Estimates only: a machine-learned model predicted what each named method would give, and no value below is a calculation or measurement. Some random noise has been added.

For the Re(0001)/MoO2(010) (tugarinovite structure) junction incorporating a sheet density of 8.7e14 F atoms per cm² (remark: not checked against measurements), the work of separation (relaxed, with the impurity staying on whichever surface gives the lower energy) expected from surrogate r2SCAN is about 1.36 J/m2.
For a system consisting of a single Zr interstitial at the interface of Mo (bcc) on Si(111) (remark: an idealized interface), the surrogate r2SCAN interface segregation energy (lowest-energy interface site minus semiconductor bulk site) is -2.4 eV.
The surrogate r2SCAN data give the work of adhesion (energy per area to part the interface into relaxed surfaces, leaving the impurity where the energy is lower) for the Cu3Au(111)/rutile-type IrO2(110) junction incorporating N impurities at 7.5e14 cm⁻² (remark: not checked against measurements) as 0.05 J/m².
The short answer is that the surrogate HSE06 neutral-state binding energy for interstitial Al and the Ga_Si substitutional defect in adjacent positions in the SiGe, ordered as zinc blende (the real alloy is random) lattice is about 1.6 eV.
Our surrogate r2SCAN+rVV10 estimate of the relaxed separation energy per unit area for Pd(111) on WC-ended ζ-Fe2N-type W2C(110) with 5.0e14 atoms/cm² of S between them (remark: this method has passed no lab check, and failed one on pairs that react) is 2.0 J/m2.
The predicted defect binding energy (pair and separate parts all uncharged, positive means bound) for a defect pair in bulk 2H-WS2 with N on the S sublattice next to a single O atom replacing S, using surrogate HSE06, is 0.19 eV.
[surrogate r2SCAN] The segregation energy per dopant atom for one Fe atom in an interstitial position at the buried interface of Rh2Ge-covered Ge(111) (remark: an idealized interface) is -2.2 eV.
For a system consisting of a complex of an interstitial Na atom and a single Al interstitial at nearest-neighbour separation in Si (Fd-3m), the surrogate HSE06 defect-pair binding energy (all species neutral, positive for attraction) is 1.1 eV.
The surrogate HSE06 data give the incremental interstitial binding energy for silicon containing the Zn_i defect attached to a vacant site bordered by two Bi in substitutional positions (remark: all defects neutral) as about 3.66 eV.
Estimated defect binding energy (pair and separate parts all uncharged, positive means bound) for the 1NN complex of a single Br atom replacing Se with a single Al interstitial in zinc-blende ZnSe (surrogate HSE06): 0.41 eV.
The entry for a complex of Ag on the Cu sublattice and one H atom in an interstitial position at nearest-neighbour separation in cuprite Cu2O records the surrogate HSE06 neutral-state binding energy as 0.7 eV.
Next is Sn substituting for Si at the YH2/Si(001) interface (remark: an idealized interface), where surrogate r2SCAN puts the best-site segregation energy at 0.0 eV.
Surrogate HSE06 | substitutional Sn adjacent to a substitutional Se atom in germanium | pair stabilization energy (energy saved by combining two neutral defects into a neutral complex) | 0.6 eV
Within the surrogate r2SCAN+rVV10 approximation, the relaxed separation energy per unit area for the interface between Ir(111) and Sr-ended orthorhombic perovskite-type SrHfO3(010) containing 10.0 atoms/nm² of Mg (remark: this method failed a lab check: a work of adhesion's change between two substrates) takes the value 0.9 J/m².
